Estimates, from a fitted model

# ML-estimated bandgap [eV]; ML-estimated atomic volume [Å³]; ML-estimated formation enthalpy [eV/atom]; ML-estimated Debye temperature [K]; ML-estimated bulk modulus B [GPa]
Cu0.9Ba0.1BiSeO: 0.80, 18.19, -0.8, 232, 73
CsAg3O2: 1.96, 23.2, -0.52, 133, 22.4
Rb2Sn(PO3)2: 4.22, 17.56, -2.3, 253, 27.0
Ta2LiGaO7: 4.40, 11.78, -2.8, 421, 134
AlInAg2Te4: 1.53, 31.1, -0.37, 171, 39.4
Cu2Al0.89Sn0.11S3: 1.74, 18.44, -0.74, 331, 83
ZnSi4P4: 1.75, 19.23, -0.30, 489, 74
Mg1.8Ca0.2SiO4: 8.03, 10.41, -3.2, 751, 136
TmMg0.94Ni0.06GaO4: 4.79, 11.74, -3.1, 504, 159
PtSbSe3: 1.05, 23.7, -0.36, 180, 35.8
Ag2CuGe3Te8: 0.41, 29.0, -0.14, 161, 32.9
Nb3Se5Br7: 1.30, 27.1, -0.9, 163, 20.2
tetragonal Ga2SnS [I-42d]: 0.97, 24.7, -0.38, 273, 60
BaLuCuTe3: 1.33, 30.0, -1.4, 177, 39.1
CsNb0.01Ta0.99WO6: 3.53, 15.70, -2.6, 319, 95
K2BaNd2BrF9: 6.78, 17.25, -3.8, 291, 54
Ta2SiPd2Se5S4: 1.11, 21.8, -0.73, 207, 37.6
Y1.8La0.2O3: 5.74, 15.22, -3.9, 475, 145
Ce2YVO7: 2.20, 14.27, -3.6, 400, 119
RbHgBSe3: 2.22, 27.9, -0.59, 132, 18.6
Sr0.45Ca0.55TaNO2: 2.32, 12.76, -2.6, 474, 177
BiSeCl: 1.52, 27.4, -0.67, 149, 30.0
HgP2H2F14: 6.51, 12.91, -2.3, 186, 14.1
CuAgClO: 1.72, 16.41, -0.63, 188, 60
HoCr0.95V0.05O4: 1.41, 13.00, -2.8, 427, 147
Cu2Ge(AsSe3)2: 1.28, 23.5, -0.23, 206, 33.8
monoclinic Ca1.97Mg0.03SiO4 [P2_1/c]: 6.96, 12.48, -3.4, 596, 105
Dy2.6La0.4CuGeS7: 2.36, 20.6, -1.7, 296, 73
Ce3Cu0.648Ag0.162SnS7: 1.94, 23.2, -1.8, 267, 62
TbCuHgTe3: 0.85, 28.2, -0.75, 158, 39.0
Cu2O4RbTa: 2.77, 16.21, -1.9, 265, 69
Na2Mg(SiSe3)2: 2.93, 25.4, -1.0, 204, 25.7